Output of a DFT surrogate for real and hypothetical materials.

## Ca3Ni7Zn2 (space group R-3m)
ML-r²SCAN results
Poisson's ratio: 0.31

## H2NiPd (space group P-4m2)
ML-HSE06 results
volume per atom: 8.5 Å³ per atom

## Co5Mg3O18Sr3W2 (space group P1)
ML-r²SCAN+U results
splitting between the lowest CB and the next like-spin CB: 0.1 eV

## AlFe2Mo (space group Fm-3m), evaluated at temperature T = 300 K
ML-r²SCAN results
percent of lattice heat conduction due to interband phonon tunneling: 1

## Al0.3125Ga0.6875As/ZnS0.625Se0.375 on GaAs(001)
ML-HSE06+SOC results
estimated band gap of the second layer: 2.6 eV

## KF(100) on top of Si(100), fit 2
ML-r²SCAN+rVV10 results
interface dipole: -2.9 eV

## O16Ti3Y8 (space group Pm)
ML-r²SCAN+U results
ρ: 5.1 g/cm³

## C2In2ScW3Y2 (space group Amm2)
ML-r²SCAN results
visible light transmittance of a 10 nm film: 24 %

## Ge2Na (space group Pbca)
ML-r²SCAN shifted to the HSE06 gap results
589 nm absorption coefficient due to k-conserving transitions: 32 per μm

## CoIn5N6 (space group C2/m)
ML-r²SCAN results
ρλ figure of merit along the worst transport axis: 157 ×10⁻¹⁶ Ω m²

## BaRhMg6 (space group P4/mmm)
ML-r²SCAN results
DOS(EF): 0.58 per eV per atom

## Sr5Li2F12 (space group C2/m)
ML-r²SCAN results
estimated band-gap deformation potential dE_g/d ln V: -4.6 eV